Approximate values: calculated results with some random noise added.

Density functional theory with approximate HSE puts the complex binding energy for neutral pair from neutral constituents (positive if bound) for the oxygen-lithium pair (O_i–Li_i) in elemental silicon (Si) at 0.61 eV.
The table lists the approximate HSE acceptor ionization energy (0/-1) for the fluorine-boron pair (F_O–B_Mg) in magnesium monoxide (MgO) (remark: B_Mg–F_O can rearrange into a lower defect) as about 5.9 eV.
Next is TiC (100)/single-layer BiOCl, where approximate r2SCAN+rVV10 puts the unrelaxed work of adhesion at about 0.5 J m⁻².
The (+1/-3) CTL above the VBM for the nitrogen-carbon pair (N_O–C_O) in monoclinic hafnium(IV) oxide (remark: a level of C_O–N_O may be missing), according to approximate PBE0, is 4.20 eV.
For InP/InxAl1−xP (x = 0.6875) on InP(001), approximate HSE06 + spin-orbit coupling gives the valence band discontinuity ΔE_v (positive if higher in InP) as 0.14 eV.
The approximate HSE prediction for the metastable (0/-1) CTL below the CBM of the vacancy-vacancy pair (V_Si–V_O) in hafnon (hafnium(IV) silicate) (remark: v_O–v_Si can rearrange into a lower defect) is about 4.85 eV.
Density functional theory with approximate r²SCAN puts the activation energy for diffusion (E_a) for Ru migration by the vacancy mechanism in Nb (Im-3m, bcc, on Nb's site, paired with a vacancy of Nb) at 4.59 eV.
The approximate r2SCAN+rVV10 with HSE06 band edges conduction band discontinuity ΔE_c (positive if higher in PbSe) for the cubic PbSe (110)/cubic InAs (110) interface is 0.21 eV.
In the case of the Si0.5Ge0.5/Si(110) interface (remark: the alloy is an ordered stand-in), the conduction band discontinuity ΔE_c (positive if higher in Si0.5Ge0.5) from approximate HSE is about 0.0 eV.
Result for a Σ17(410) grain boundary in Cu with C in hole 1 and C in hole 2 and C in hole 3 and C for its roomy atom, approximate LDA (Quantum ESPRESSO, on a learned potential's structure) level, segregation energy normalised per defect: -1.45 eV.
When In0.0625Al0.3125Ga0.625P/In0.25Al0.3125Ga0.4375P on GaAs(110) is treated with approximate HSE06 + spin-orbit coupling, the valence band discontinuity ΔE_v (positive if higher in In0.0625Al0.3125Ga0.625P) is 0.16 eV.
In approximate HSE, the metastable donor ionization energy (+1/0) associated with the vacancy-aluminum pair (V_N–Al_Si) in β-trisilicon tetranitride is about 5.4 eV.
In the approximate r²SCAN description of Si0.75Ge0.25 on (110) Si with B substitution for either Ge or Si at the interface (0.6×10¹⁴/cm²) (remark: the alloy is an ordered stand-in), the bulk-to-interface segregation energy ΔE_seg (Si0.75Ge0.25 bulk reference) is -0.03 eV.
For the (0/-1) CTL below the CBM of the magnesium-lutetium pair (Mg_Hf–Lu_Hf) in monoclinic hafnium(IV) oxide (remark: the host may rearrange around Lu_Hf–Mg_Hf(0); the host may rearrange around Lu_Hf–Mg_Hf(-1)), approximate HSE yields about 4.1 eV.
The value we adopt for the approximate HSE energy difference, interstitial in the Si interior minus principal interface site of the Na interstitial at the interface between GaP and the Si(001) substrate (1.69×10¹⁴/cm²) is about -0.01 eV.
